In place of calculations or measurements, all entries below give a machine-learned model's estimate of what the named method would yield. Some random noise has been added.

Question: For one H atom in an interstitial position and Ru at a site normally held by Ge on neighbouring sites in SiGe, what is the pairing energy (isolated neutral defects minus neutral pair, positive if bound) in ML-predicted HSE06? Answer: 2.3 eV.
Within the ML-predicted HSE06 approximation, the interstitial-to-cluster binding energy for Ge containing a single vanadium interstitial attached to a cluster of three Te substituted next to a vacancy (remark: all defects neutral) takes the value about 1.3 eV.
Result for SiGe, ordered as zinc blende (the real alloy is random) with Ni at a site normally held by Ge sitting right next to one W atom in place of a host Si atom, ML-predicted HSE06 level, association energy (energy released on pairing, with all species neutral): about 1.0 eV.
For the binding energy for one Se atom in place of a host Ge atom with a single In atom replacing Si as its nearest neighbour in SiGe, ordered as zinc blende (the real alloy is random) (remark: all defects neutral), the ML-predicted HSE06 value is about 2.0 eV.
The capture energy (drop in energy on adding one neutral interstitial to the neutral cluster) for the defect in Ge (Fd-3m) made by adding a single Mo interstitial to the dopant-decorated vacancy As3V, according to ML-predicted HSE06, is about 2.28 eV.
In the case of the complex formed when interstitial F joins a complex of one vacancy and one In on adjoining lattice sites in Ge (Fd-3m), the interstitial trapping energy (energy before capture minus energy after, neutral charge states throughout) from ML-predicted HSE06 is about 1.89 eV.
When the nearest-neighbour configuration of Hf on the Si sublattice and W occupying one Si site in SiGe (F-43m) is treated with ML-predicted HSE06, the pair binding energy (neutral charge states, negative if unbound) is 0.58 eV.
